orthorhombic Pt-Ac compound Pt5Ac3 in Amm2
functional: ML-PBEsol
intrinsic resistivity at 300 K: 35.5 micro-ohm cm

Ti18C15N in C2/m
functional: ML-PBEsol with spin–orbit coupling
intrinsic resistivity at 300 K: 20.5 micro-ohm cm

YZrN2 in R-3m
functional: ML-r2SCAN
intrinsic resistivity at 300 K: 14.5 micro-ohm cm

CsNa4Li4Cl in C2/m
functional: ML-r2SCAN
intrinsic resistivity at 300 K: 19.2 micro-ohm cm

cubic silver nickel selenide AgNi4Se8 in F-43m
functional: ML-PBEsol with spin–orbit coupling
intrinsic resistivity at 300 K: 69 micro-ohm cm

tetragonal La-Ta-Pd compound LaTa4Pd5 in P4/mmm
functional: ML-PBEsol
intrinsic resistivity at 300 K: 23.3 micro-ohm cm

hexagonal Zr-Rh-Ga compound Zr6RhGa2 in P-62m
functional: ML-r2SCAN
intrinsic resistivity at 300 K: 83 micro-ohm cm

Ta6RhN4 in I4/mmm
functional: ML-r2SCAN
intrinsic resistivity at 300 K: 39.8 micro-ohm cm

tetragonal Ti-Fe-Ir compound Ti4FeIr5 in P4/mmm
functional: ML-r2SCAN
intrinsic resistivity at 300 K: 29.6 micro-ohm cm

Hf2Ti4SiGe in P42/n
functional: ML-PBEsol
intrinsic resistivity at 300 K: 95 micro-ohm cm

rhombohedral scandium zinc nitride Sc3ZnN in R-3c
functional: ML-PBEsol with spin–orbit coupling
intrinsic resistivity at 300 K: 64 micro-ohm cm

Li2BAl in F-43m
functional: ML-r2SCAN
intrinsic resistivity at 300 K: 19.7 micro-ohm cm